Wherever a method is named below, the value is a machine-learned estimate of what it would give, not a calculation or measurement. Some random noise has been added.

For the defect-defect binding energy of the nearest-neighbour pair of the Co interstitial and the P-on-O substitution in α-Al2O3 (remark: all defects neutral), surrogate HSE06 yields 5.7 eV.
Using surrogate HSE06, we find that the defect-defect binding energy for substitutional Ni on the Ga site directly beside an extra Zn atom between lattice sites in GaAs (remark: all defects neutral) is 1.33 eV.
In the surrogate HSE06 description of one Au atom in an interstitial position attached to the vacancy-centred S3V cluster in Si (Fd-3m), the neutral-interstitial binding energy is 3.10 eV.
The interfacial segregation energy (energy at the preferred interface site, taking the semiconductor interior as zero) that surrogate r2SCAN assigns to the O_i defect where YIn meets Si(111) (remark: an idealized interface) is about -2.8 eV.
Checked the surrogate r2SCAN+rVV10 interfacial work of separation (both surfaces relaxed, impurity retained by the one that binds it more strongly) for the Co(0001)/Sr-ended orthorhombic perovskite-type SrHfO3(101) stack with an amount of N equivalent to 0.21 ML between the layers (remark: this method failed a lab check: a work of adhesion's change between two substrates) and got 1.4 J/m².
Based on surrogate r2SCAN, the segregation energy (energy change on moving the dopant from inside the semiconductor to its most stable interface site) for one As atom in place of a host Si atom in the interfacial region of MoNi3/Si(110) (remark: an idealized interface) is estimated at -0.9 eV.
For a defect pair in ZrSiO4 with the O interstitial next to P substituting for O, the surrogate HSE06 binding energy (energy released when two neutral defects form a neutral pair) is 2.8 eV.
Based on surrogate HSE06, the defect-defect binding energy for an interstitial Ti atom and interstitial Co side by side in germanium (remark: all defects neutral) is estimated at 1.9 eV.
The defect-pair binding energy (all species neutral, positive for attraction) that surrogate HSE06 assigns to the first-neighbour pair formed by S at a site normally held by Te and an extra Hf atom between lattice sites in zinc-blende CdTe is about 0.75 eV.
